Task: estimate the ML-r²SCAN+rVV10 with HSE06 band edges result for single-layer MoTe2 contacted by Ti2CCl2 (remark: this method failed a lab check).
Answer: barrier height Φ_Bn 0.96 eV

Q: What does ML-r²SCAN+rVV10 with HSE06 band edges give for single-layer GeSe contacted by Sn(100) (remark: this method failed a lab check)?
A: The barrier height Φ_Bn is 0.90 eV.

Task: estimate the ML-r²SCAN+rVV10 with HSE06 band edges result for single-layer MoTe2 contacted by Ta2Se (remark: this method failed a lab check).
Answer: barrier height Φ_Bn 0.30 eV

Task: estimate the ML-r²SCAN+rVV10 with HSE06 band edges result for monolayer GeSe on Bi(0001) (remark: this method failed a lab check).
Answer: barrier height Φ_Bn 0.96 eV